Task: estimate the ML-r²SCAN result for Gd2IrO6 (space group P42/mnm).
Answer: average speed of sound 3.00 km/s

Q: What does ML-r²SCAN give for Y15Ga20Cu6Au4 (space group #10)?
A: The average speed of sound is 2.91 km/s.

Task: estimate the ML-r²SCAN result for Sc2ZrIr3 (space group Cmmm).
Answer: average speed of sound 2.49 km/s

Task: estimate the ML-r²SCAN result for Bi4Nd3Nb4 (space group #71).
Answer: average speed of sound 2.26 km/s

Q: What does ML-r²SCAN give for CaMn6As4 (space group #187)?
A: The average speed of sound is 3.04 km/s.

Q: What does ML-r²SCAN give for Nb2MnAuC (space group #2)?
A: The average speed of sound is 3.18 km/s.

Q: What does ML-r2SCAN+rVV10 give for Mn6Cr2SbSe14 (space group #12)?
A: The average speed of sound is 2.34 km/s.

Task: estimate the ML-r²SCAN result for Y4IrIn3 (space group #123).
Answer: average speed of sound 2.26 km/s

Task: estimate the ML-r²SCAN result for Ba5V3O12F apatite.
Answer: average speed of sound 2.74 km/s

Q: What does ML-r2SCAN+rVV10 give for Sc6IrI10 (space group #2)?
A: The average speed of sound is 1.90 km/s.

Q: What does ML-r²SCAN give for Y2SnAu3Al4 (space group P-4m2)?
A: The average speed of sound is 2.43 km/s.

Task: estimate the ML-r²SCAN result for LaCa2S3 (space group #71).
Answer: average speed of sound 3.78 km/s

Q: What does ML-r²SCAN give for Hf5CuSn3 (space group #193)?
A: The average speed of sound is 2.69 km/s.

Task: estimate the ML-r²SCAN result for Mg4RuOsV2 (space group P21/m).
Answer: average speed of sound 3.12 km/s

Q: What does ML-r2SCAN+rVV10 give for Bi2NiS5 (space group #166)?
A: The average speed of sound is 2.02 km/s.

Task: estimate the ML-r2SCAN+rVV10 result for HfN5 (space group #63).
Answer: average speed of sound 2.70 km/s